Surrogate-model predictions

With ML-r2SCAN+rVV10, we obtain for Pm-3m MgAu(110) on I-42d CuInS2(110) (remark: this method failed a lab check: work of separation) a work of separation of 1.1 J/m².
Calculations on a D8m W5Si3(100)/cubic Ni3Ge(100) junction with ML-r2SCAN+rVV10 yield a work of separation of 4.66 J/m².
Calculations on Fd-3m ZrW2(110) on Pm-3m VTc(110) with ML-r2SCAN+rVV10 yield a work of separation of 5.28 J/m².
With ML-r2SCAN+rVV10, we obtain for Fm-3m CaSe(100) on P4/nmm LaOCl(001) a work of separation of 0.75 J/m².
Calculations on a B2 TbZn(111)/face-centered cubic Au(100) junction with ML-r2SCAN+rVV10 yield a work of separation of 3.19 J/m².
With ML-r2SCAN+rVV10, we obtain for an anti-K2NiF4-type Ca4Bi2O(001)/hexagonal ZnO(10-10) junction a work of separation of 1.15 J/m².
Calculations on a tetragonal CoSn2(110)/tetragonal MgF2(101) junction with ML-r2SCAN+rVV10 (remark: this method failed a lab check: work of separation) yield a work of separation of 0.42 J/m².
With ML-r2SCAN+rVV10, we obtain for a cubic OsSi(100)/cubic InSb(100) junction a work of separation of 2.51 J/m².
With ML-r2SCAN+rVV10, we obtain for a cubic CoAl(110)/body-centered cubic Mo(111) junction a work of separation of 4.19 J/m².
Calculations on a tetragonal Fe2B(211)/cubic Rb2O(111) junction with ML-r2SCAN+rVV10 (remark: this method failed a lab check: work of separation) yield a work of separation of 0.44 J/m².
Calculations on a hexagonal Zn(0001)/α-GaGeTe(0001) junction with ML-r2SCAN+rVV10 (remark: this method failed a lab check: work of separation) yield a work of separation of 0.33 J/m².
With ML-r2SCAN+rVV10, we obtain for a cubic LaPd3(111)/rhombohedral InF3(0001) junction (remark: this method failed a lab check: work of separation) a work of separation of 1.78 J/m².
With ML-r2SCAN+rVV10, we obtain for P21/m Ta2Se3(10-1) on P42/mnm TaO2(110) a work of separation of 0.56 J/m².
Calculations on a cubic TbHg(100)/C49 ZrSi2(021) junction with ML-r2SCAN+rVV10 yield a work of separation of 2.83 J/m².
With ML-r2SCAN+rVV10, we obtain for a cubic Ir(100)/antifluorite Be2C(111) junction (remark: this method failed a lab check: work of separation) a work of separation of 3.17 J/m².
With ML-r2SCAN+rVV10, we obtain for a face-centered cubic Pd(100)/orthorhombic IrSi(011) junction a work of separation of 3.72 J/m².
Calculations on a ζ-Fe2N-type W2C(010)/B35 CoSn(20-21) junction with ML-r2SCAN+rVV10 yield a work of separation of 3.6 J/m².
Calculations on a hexagonal AuSn(0001)/hexagonal Pt2Si3(0001) junction with ML-r2SCAN+rVV10 yield a work of separation of 1.6 J/m².
Calculations on a tetragonal WSi2(110)/trigonal AgScSe2(10-12) junction with ML-r2SCAN+rVV10 (remark: this method failed a lab check: work of separation) yield a work of separation of 1.55 J/m².
Calculations on an orthorhombic ScGe(001)/orthorhombic Mo2C(010) junction with ML-r2SCAN+rVV10 yield a work of separation of 3.32 J/m².
With ML-r2SCAN+rVV10, we obtain for a B35 CoSn(0001)/orthorhombic MgB4(001) junction (remark: this method failed a lab check: work of separation) a work of separation of 3.61 J/m².
With ML-r2SCAN+rVV10, we obtain for C2/m Sr2Ru3O10(100) on R-3m CsICl2(01-12) (remark: this method failed a lab check: work of separation) a work of separation of 0.35 J/m².
With ML-r2SCAN+rVV10, we obtain for a hexagonal Mg(10-11)/rhombohedral LiCoO2(0001) junction (remark: this method failed a lab check: work of separation) a work of separation of 0.45 J/m².
Calculations on I4/mcm V5Si3(101) on Im-3m Ta(111) with ML-r2SCAN+rVV10 yield a work of separation of 4.62 J/m².